Output of a DFT surrogate for known or invented materials

| Formula | Space group | Case | Functional | Remark | Result |
|---|---|---|---|---|---|
| Ag2HgGeSeS3 | Cm | Ag vacancy | ML-r²SCAN with HSE06 band edges | further charges may be stable | acceptor ionization energy (−/0) 0.1 eV |
| melt-quenched amorphous Sn-Zn-Ge-In-O (cation ratio Sn:Zn:Ge:In = 47:31:16:6) | - | - | ML-r2SCAN | a learned potential made the glass | static dielectric constant ε0 14 |
| glassy BLaOx (B:La = 90:10) | - | - | ML-r2SCAN | a learned potential made the glass | static dielectric constant ε0 5.6 |
| Mg₂HgSe₃ | Cc | copper atom occupying a mercury lattice site | an ML model of the study of a defect (r²SCAN, against HSE06's band edges) | further charges may be stable | defect formation energy at mid-gap under the most favorable growth conditions 0.5 eV |
| Fe₅Al₈ | I4̄3m | neutral vacant aluminum site, Al-rich regime | ML-r2SCAN | - | E_form 1.0 eV |
| Sc₃Pd₇Au₂ | P4/mmm | - | ML-r2SCAN | - | intrinsic resistivity at 300 K 10 μΩ·cm |
| BaNiGe₂(1 3 1) surface | Cmcm | - | ML-RPBE | - | adsorption energy of atomic sulfur at the GGA-RPBE level -1.5 eV |
| Bi₂GeO₅ | C2/c | neutral vacant oxygen site, O-rich regime | ML-r2SCAN | - | E_form 3.0 eV |